These calculated values have been blurred a little, so none is exact

hexagonal GaN, complex of a N interstitial and N-site S
functional: approximate DFT-HSE06
remark: the host may rearrange around S_N–N_i(+2)
trap level Et − Ev (+2/+1): 0.2 eV

wurtzite AlN in No. 186, complex of N-site O and N-site O
functional: approximate DFT-HSE06
trap level Et − Ev (+2/0): 4.07 eV

diamond cubic Si in No. 227, complex of a substitutional Sn atom and a substitutional S atom
functional: approximate DFT-HSE06
trap level Et − Ev (+1/0): 1.41 eV

2H-MoS2 in P63/mmc, F on S's site next to interstitial H
functional: approximate DFT-HSE06
trap level Et − Ev (+2/0): 0.46 eV

m-HfO2, Hf-site Zr
functional: approximate DFT-HSE06
trap level Et − Ev (0/-1): 5.54 eV

monoclinic Ga2O3, complex of Ga-site Zn and Ga-site Mg
functional: approximate DFT-HSE06
remark: the host may rearrange around Mg_Ga–Zn_Ga(+1)
trap level Et − Ev (+1/0): 0.83 eV

zinc-blende GaAs, complex of the Ga vacancy and As-site C
functional: approximate DFT-HSE06
remark: C_As–v_Ga(0) can rearrange into a lower defect; the host may rearrange around C_As–v_Ga(0); C_As–v_Ga can rearrange into a lower defect
trap level Et − Ev (0/-1): 0.1 eV

β-Si3N4, complex of Si-site P and N-site C
functional: approximate DFT-HSE06
trap level Et − Ev (0/-2): 4.97 eV

CuAu-I ordered InGaAs2 in No. 115, complex of the As vacancy and As-site S, chemically ordered alloy
functional: approximate DFT-HSE06
trap level Et − Ev (+2/0): 1.13 eV

alpha-quartz SiO2 in P3221, interstitial F
functional: approximate DFT-HSE06
remark: F_i(+1) can rearrange into a lower defect; F_i can rearrange into a lower defect
trap level Et − Ev (+1/0): 0.88 eV

monoclinic ZrO2 in P21/c, Sc on Zr's site next to Si on Zr's site
functional: approximate DFT-HSE06
remark: some electrons of Sc_Zr–Si_Zr(-2) may be the host's own
trap level Et − Ev (-1/-2): 4.86 eV

hafnon (HfSiO4), O-site N
functional: approximate DFT-HSE06
trap level Et − Ev (0/-1): 2.63 eV

zinc-blende GaSb in No. 216, complex of Sb-site Si and antisite Ga on the Sb sublattice
functional: approximate DFT-HSE06
trap level Et − Ev (-1/-2): 0.73 eV

InGaZnO4 in No. 10, complex of the O vacancy and the O vacancy, chemically ordered alloy
functional: approximate DFT-HSE06
remark: v_O–v_O(+4) may not be converged
trap level Et − Ev (+4/+2): 1.91 eV

cubic Y2O3 in Ia-3, interstitial H next to interstitial H
functional: approximate DFT-HSE06
trap level Et − Ev (+2/0): 3.02 eV

zinc-blende SiGe, complex of the Ge vacancy and Si-site As, chemically ordered alloy
functional: approximate DFT-HSE06
remark: As_Si–v_Ge(-2) can rearrange into a lower defect; As_Si–v_Ge(-3) can rearrange into a lower defect; at or just beyond a band edge in HSE06
trap level Et − Ev (-2/-3): 1.16 eV

4H-SiC in P63mc, Ge on Si's site next to vanadium (V, which isn't a vacancy) on Si's site
functional: approximate DFT-HSE06
trap level Et − Ev (0/-1): 1.65 eV

zinc-blende GaP in F-43m, O on P's site next to a vacancy of Ga
functional: approximate DFT-HSE06
trap level Et − Ev (0/-1): 0.71 eV

sapphire (Al2O3), complex of the O vacancy and the Al vacancy
functional: approximate DFT-HSE06
trap level Et − Ev (+1/0): 1.03 eV

α-Ge, complex of a Ge vacancy and a substitutional Si atom
functional: approximate DFT-HSE06
trap level Et − Ev (-2/-3): 1.15 eV

C in Fd-3m, Ge on C's site next to interstitial H
functional: approximate DFT-HSE06
remark: Ge_C–H_i(0) is lower with its parts further apart
trap level Et − Ev (0/-1): 3.67 eV